Learned estimates of DFT results for known or invented materials (not first-principles results)

[ML-r2SCAN+rVV10] Ca2Ga2Se2Te3 (C2/m), at 300 K: k_L (no isotope scattering) = 2.55 W/mK
[ML-r2SCAN+U on a learned potential's paths] C7H7ClCuNO (P2_1/c), N interstitial migration, ion charge: 2, path: the easiest: activation energy for migration = 0.68 eV
[ML-r2SCAN+U] Ga3Co4NiAgF21 (Imm2): effective mass of a hole (m*_h) = 21.7 mₑ
[ML-r2SCAN with HSE06 band edges] BiVO4 (BVO) (I4_1/amd), Sn(Bi) center, in the growth that favours it most (remark: further charges may be stable): formation energy with the Fermi level at midgap = 1.12 eV
[ML-r²SCAN] largely disordered AlIr on top of a-Al2O3, interfacial oxygen 7 nm⁻² (remark: a learned potential made the glass): ideal work of separation with unrelaxed surfaces = 3.36 J/m^2
[ML-r2SCAN+rVV10] ZrVTe4 (C2/m): plasma energy = 2.39 eV
[ML-r2SCAN+rVV10] Ta2Se/monolayer MoSSe (Se side down): work of separation without relaxation = 0.34 J/m^2
[ML-r²SCAN] ErP3O9 (C222_1), (110) face: surface energy per unit area = 0.76 J/m^2
[ML-r2SCAN+rVV10] cadmium fluoride (111) on cubic lanthanum aluminate (110) (remark: this method failed a lab check): ideal work of separation (W_sep) = 1.71 J/m^2
[ML-r2SCAN+U] Be8Ni3Mo2O17 (Cc) (remark: without LO-TO splitting): highest Γ-point phonon frequency = 1001 1/cm
[ML-r²SCAN] K3VS4 (Pnma), (011) surface: ionization potential = 4.66 eV
[ML-r2SCAN+rVV10 with HSE06 band edges] Ti3B4 (001)/GeAsSe (001) Schottky contact (remark: this method failed a lab check): Schottky barrier to the conduction band = 1.18 eV